These calculated values have been blurred a little, so none is exact.

In this work, the binding energy E_b for Fermi level at the valence band maximum (energy released on pairing) for the complex formed by a fluorine substitutional on oxygen and a fluorine substitutional on oxygen in θ-Al2O3 (C2/m) at the approximate HSE level is -0.39 eV.
Result for In0.125Al0.875N/Al0.6875Ga0.3125N on GaN(0001) (remark: this method failed a lab check: barrier for holes), approximate HSE06 + SOC level, valence band offset (In0.125Al0.875N relative to Al0.6875Ga0.3125N): -0.10 eV.
The approximate HSE data give the charge-state transition level (3−/5−) under the CBM for the complex formed by interstitial oxygen and a germanium substitutional on lanthanum in hexagonal La2O3 (P-3m1) (remark: the host may rearrange around Ge_La–O_i(-3); some electrons of Ge_La–O_i(-5) may be the host's own; the host may rearrange around Ge_La–O_i(-5)) as about 0.1 eV.
With approximate r²SCAN, the change in the band offsets of Al0.25Ga0.75N relative to GaN for the B-on-Al or B-on-Ga substitutional defect at the interface of Al0.25Ga0.75N on (0001) GaN (2D concentration of 0.71×10¹⁴ atoms per cm²) is about 0.02 eV.
Property: interface segregation energy E_seg with respect to bulk Si; system: a substitutional Sb impurity (Ge or Si site) at the Si0.75Ge0.25-on-Si(110) interface (2D concentration of 1.19×10¹⁴ atoms per cm²) (remark: the alloy is an ordered stand-in); approximate r²SCAN value: about 0.08 eV.
Approximate HSE puts the dopant energy at the interface relative to that in bulk InP for Fe in place of Ga or In at the interface of In0.5Ga0.5As on InP(001) (1.43×10¹⁴ per cm²) at about -0.10 eV.
System: the complex formed by a vacancy on the nitrogen sublattice and a carbon substitutional on nitrogen in sinoite (Si2N2O) (remark: C_N–v_N can rearrange into a lower defect); functional: approximate r²SCAN; charge-state transition level (3+/2+) referenced to the VBM: about -0.50 eV.
Property: segregation energy per defect; system: the Σ3(112) grain boundary of tungsten with solute H in interstice 1; approximate r²SCAN value: about -1.03 eV.
The approximate r²SCAN+rVV10 with HSE06 band edges value of the valence band offset (SnSe relative to WSi2N4) for a bilayer with WSi2N4 on top of SnSe (remark: this method failed a lab check: barrier for holes) is 1.2 eV.
Based on approximate HSE, the binding energy E_b for neutral pair from neutral constituents (energy released on pairing) for the complex formed by a lithium substitutional on gallium and an iron substitutional on gallium in beta-Ga2O3 (C2/m) is estimated at -0.14 eV.
Checked the approximate r²SCAN (VASP, relaxed, k points: 4) segregation energy E_seg from the bulk for the Si0.5Ge0.5/amorphous Ti0.50(Si,Ge)0.50 interface (sample 6) with B in place of Si at site 1 of layer 3 (neighboring atoms: 2 Ge and 2 Si) and got -0.1 eV.
Our approximate r²SCAN (Ansatz, on a learned potential's structure, grain ang: 15, mesh ang: 48, relaxed ang: 11) estimate of the segregation energy per defect for a Σ11(332) grain boundary in Rh with C in hole 1 is about -0.05 eV.
Density functional theory with approximate r²SCAN+rVV10 with HSE06 band edges puts the Schottky barrier to the conduction band for Ir(001) bonded to Si2N2O(110) at 4.11 eV.
For the arsenic–vacancy pair moving on the nitrogen sublattice in AlN (1+ charge state), the approximate r²SCAN upper-bound migration barrier for 3D percolation is about 5.1 eV.
The approximate dielectric-dependent hybrid + SOC prediction for the valence band offset (β-Ga2O3 relative to β-AlGaO3) of β-Ga2O3/β-AlGaO3 on β-Al0.75Ga1.25O3(001) (remark: this method failed a lab check: barrier for holes) is 0.13 eV.
When the complex formed by a hydrogen interstitial defect and an indium substitutional on tin in rutile SnO2 (P42/mnm) is treated with approximate HSE, the binding energy E_b for neutral pair from neutral constituents (energy released on pairing) is 3.4 eV.
For the binding energy E_b for N_{O}^{5+} + Sb_{Sn}^{1+} → (N_{O}–Sb_{Sn})^{6+} (energy released on pairing) of the complex formed by an antimony substitutional on tin and a nitrogen substitutional on oxygen in tetragonal rutile SnO2 (remark: N_O–Sb_Sn(+6) may not be converged; the host may rearrange around N_O–Sb_Sn(+6); N_O(+5) can rearrange into a lower defect; N_O(+5) may not be converged; the host may rearrange around N_O(+5)), approximate PBE0 yields about -0.78 eV.
The approximate HSE prediction for the binding energy E_b for Fermi level at the conduction band minimum (energy released on pairing) of the complex formed by a phosphorus substitutional on silicon and an arsenic substitutional on silicon in alpha-quartz SiO2 (remark: the host may rearrange around As_Si–P_Si(-2)) is about 0.40 eV.
